ML estimates for materials that may not exist

When F6 Po1 Rb2 (space group #164) is calculated with ML-r²SCAN shifted to the HSE06 gap+SOC, the refractive index n in the crystallographic c direction at λ = 589 nm is 1.64.

We ran ML-r²SCAN+rVV10 shifted to the HSE06 gap on Ag2 As1 In1 Te4 (space group #82) and found that its refractive index n in the crystallographic c direction at λ = 589 nm is 3.80.

We ran ML-r²SCAN shifted to the HSE06 gap on O12 P4 Rb2 Zn1 (space group #148) and found that its refractive index n in the crystallographic c direction at λ = 589 nm is 1.58.

We ran ML-r²SCAN+rVV10 shifted to the HSE06 gap on Ca3GaN3 (space group C2/m) and found that its refractive index n in the crystallographic c direction at λ = 589 nm is 2.44.

When Be1 Co1 Cu1 O3 (space group #160) is calculated with ML-r²SCAN+U shifted to the HSE06 gap, the refractive index n in the crystallographic c direction at λ = 589 nm is 2.30.

We ran ML-r²SCAN shifted to the HSE06 gap on Ag2 S1 (space group #96) and found that its refractive index n in the crystallographic c direction at λ = 589 nm is 3.40.

We ran ML-r²SCAN shifted to the HSE06 gap on Ge1 O4 Rb1 Sc1 (space group #159) and found that its refractive index n in the crystallographic c direction at λ = 589 nm is 1.68.

We ran ML-r²SCAN shifted to the HSE06 gap on Ga1 Na3 Sb2 (space group #72) and found that its refractive index n in the crystallographic c direction at λ = 589 nm is 3.95.

We ran ML-r²SCAN shifted to the HSE06 gap on F8 Tl2 U1 (space group #139) and found that its refractive index n in the crystallographic c direction at λ = 589 nm is 1.83.

When Ba2 Br1 F2 I1 (space group #99) is calculated with ML-r²SCAN shifted to the HSE06 gap+SOC, the refractive index n in the crystallographic c direction at λ = 589 nm is 1.86.

We ran ML-r²SCAN+rVV10 shifted to the HSE06 gap on Ba2FCl3 (space group P-4m2) and found that its refractive index n in the crystallographic c direction at λ = 589 nm is 1.71.

When Ag2 F10 Mn1 Mo1 (space group #139) is calculated with ML-r²SCAN+U shifted to the HSE06 gap, the refractive index n in the crystallographic c direction at λ = 589 nm is 1.85.